# Neural-network predictions for known or invented materials

[ML-r2SCAN meta-GGA] Sn17H20ClN (space group P21): r2SCAN gap without SOC = 1.43 eV
[ML-r2SCAN meta-GGA] LaSr2SbO6 (space group P2_1/c): r2SCAN gap without SOC = 4.60 eV
[ML-r2SCAN meta-GGA] Na8Zr4O11 (space group P1): r2SCAN gap without SOC = 0.92 eV
[ML-r2SCAN meta-GGA] Cs2Rb17Sr7Bi7H12 (space group P4/mmm): r2SCAN gap without SOC = 0.98 eV
[ML-r2SCAN meta-GGA] Ca5Ta4MnSO15 (space group Aea2): r2SCAN gap without SOC = 1.56 eV
[ML-r2SCAN meta-GGA] Zn2SrRb2Se4 (space group C2/m): r2SCAN gap without SOC = 2.16 eV
[ML-r2SCAN meta-GGA] C14H16SrN2O6 (space group P2_1/c): r2SCAN gap without SOC = 3.81 eV
[ML-r2SCAN meta-GGA] VCsH2SO3 (space group Pnma): r2SCAN gap without SOC = 2.68 eV
[ML-r2SCAN meta-GGA] ZnGe2F4 (space group P21/m): r2SCAN gap without SOC = 1.85 eV
[ML-r2SCAN meta-GGA] K12Si2SnGe3S18 (space group P2_1): r2SCAN gap without SOC = 2.86 eV
[ML-r2SCAN meta-GGA] C8H20BiCuI5O (space group P-1): r2SCAN gap without SOC = 2.08 eV
[ML-r2SCAN meta-GGA] Se14H8S4 (space group Cc): r2SCAN gap without SOC = 1.95 eV
[ML-r2SCAN meta-GGA] InBSe3 (space group Cm): r2SCAN gap without SOC = 1.23 eV
[ML-r2SCAN meta-GGA] Sr2CaH6 (space group P-3m1): r2SCAN gap without SOC = 2.41 eV
[ML-r2SCAN meta-GGA] CuTa6Li3O17 (space group I4_1/acd): r2SCAN gap without SOC = 1.31 eV
[ML-r2SCAN meta-GGA] SnCaTe2 (space group Pm): r2SCAN gap without SOC = 0.70 eV